# Output of a DFT surrogate for known or invented materials (not simulated directly)

Ca$_3$Y$_{11}$CS$_{14}$ [Pm] by ML-r2SCAN, from the Fermi surface → mean plasma frequency 3.37 eV
LaRhPdSnSb [P4/nmm] by ML-DFT-r2SCAN → plasma frequency 4.11 eV
Sr$_3$Pd$_2$Ir$_7$ [R-3m] by ML-DFT-r2SCAN → plasma frequency 3.30 eV
Heusler SiMnFe$_2$ by ML-DFT-r2SCAN → plasma frequency 2.68 eV
AgF2 [R-3m] by ML-DFT-r2SCAN → plasma frequency 2.21 eV
TiV$_4$As$_3$ [Pnma] by ML-DFT-r2SCAN → plasma frequency 1.60 eV
BaMn$_9$Ga$_4$ [I4/mcm] by ML-DFT-r2SCAN → plasma frequency 1.61 eV
CaLa$_8$MgCo$_3$N$_7$ [Pmm2] by ML-r2SCAN+rVV10 → plasma frequency 1.75 eV
Ti$_5$Cu$_3$Te$_4$Se$_2$ [P-3m1] by ML-r2SCAN+rVV10 → plasma frequency 1.48 eV
Mg$_3$Mo$_2$La$_{18}$ [Fd-3m] by ML-DFT-r2SCAN → plasma frequency 1.66 eV
YScCu$_2$Si$_2$ [R3] by ML-DFT-r2SCAN → plasma frequency 1.96 eV
TlCrTe$_2$ [P-3m1] by ML-DFT-r2SCAN → plasma frequency 1.61 eV
Ba$_2$Pd$_4$In$_3$Sn [P-4m2] by ML-DFT-r2SCAN → plasma frequency 4.05 eV
S$_4$Ir$_3$ [I4/mmm] by ML-r2SCAN, from the Fermi surface → mean plasma frequency 3.88 eV
Ba$_6$In$_2$BiMo$_3$P$_6$ [Amm2] by ML-DFT-r2SCAN → plasma frequency 1.53 eV
GeCo [Pmm2] by ML-DFT-r2SCAN → plasma frequency 3.00 eV
SrMn$_2$B$_6$ [Immm] by ML-r2SCAN, from the Fermi surface → mean plasma frequency 2.66 eV
Zr$_6$Th$_2$N [P4$_2$/mnm] by ML-DFT-r2SCAN → plasma frequency 2.78 eV
Ca5Sc3Bi2C5F5 [P2] by ML-r2SCAN+U → plasma frequency 2.06 eV
PdCu3Ga3 [P63/m] by ML-DFT-r2SCAN → plasma frequency 6.20 eV
Na$_{11}$Al$_{56}$Ge$_7$C$_3$ [Cmmm] by ML-r2SCAN+rVV10 → plasma frequency 3.26 eV
CaCu$_4$Ag$_6$IrPd$_{14}$ [P2$_1$] by ML-DFT-r2SCAN → plasma frequency 3.38 eV
Ce$_3$NiS$_6$ [Cmm2] by ML-DFT-r2SCAN → plasma frequency 0.46 eV
Ca$_5$Ta$_{19}$Te$_{12}$ [I4] by ML-DFT-r2SCAN → plasma frequency 1.83 eV
Mg$_3$Zr$_{11}$GaMoN$_8$ [R-3m] by ML-DFT-r2SCAN → plasma frequency 2.51 eV
Rb$_2$Hf$_9$N$_{12}$ [P31m] by ML-DFT-r2SCAN → plasma frequency 2.50 eV
Ba$_3$Rh [P1] by ML-r2SCAN+rVV10 → plasma frequency 1.60 eV
Ti$_4$Ru$_3$Pd [Pmmm] by ML-DFT-r2SCAN → plasma frequency 4.06 eV
Zr$_4$NbRh$_3$ [P4/mmm] by ML-DFT-r2SCAN → plasma frequency 4.37 eV
Cu8Si8Ni24B3Sb [C2/m] by ML-DFT-r2SCAN → plasma frequency 3.06 eV
InAu$_2$Bi$_4$ [P4$_2$/mnm] by ML-DFT-r2SCAN → plasma frequency 4.41 eV
La$_2$RhIn$_3$Ga$_4$ [P4/mmm] by ML-DFT-r2SCAN → plasma frequency 3.69 eV